Estimates for ideal, clean interfaces

When the Ti(10-11) [P6_3/mmc]/RbTbSe2(10-11) [R-3m] interface is calculated with estimated r2SCAN+rVV10 (remark: this method failed a lab check: work of separation), the work of separation is 1.48 J/m². When the Co(110) [Fm-3m]/Ca(100) [Fm-3m] interface is calculated with estimated r2SCAN+rVV10, the work of separation is 2.63 J/m². We ran estimated r2SCAN+rVV10 on Pd(111) bonded to Sr-terminated SrZrO3(010) (remark: this method failed a lab check: a work of adhesion's change between two substrates) and found that its work of separation is 1.21 J/m². When the ScSb(100) [Fm-3m]/SrZn2P2(10-11) [P-3m1] interface is calculated with estimated r2SCAN+rVV10 (remark: this method failed a lab check: work of separation), the work of separation is 0.78 J/m². We ran estimated r2SCAN+rVV10 on I-42d CuGaSe2(101) on I-42d MgGeP2(101) and found that its work of separation is 0.9 J/m². When Fm-3m CaF2(110) on P-4m2 CdZnTe2(100) [zincblende (110)] is calculated with estimated r2SCAN+rVV10, the work of separation is 0.27 J/m². We ran estimated r2SCAN+rVV10 on the SrMoO4(001) [I4_1/a]/YScO3(100) [Pnma] interface and found that its work of separation is 1.14 J/m². When F-43m GaSb(111)A on R-3m RbSmSe2(0001) is calculated with estimated r2SCAN+rVV10, the work of separation is 0.3 J/m².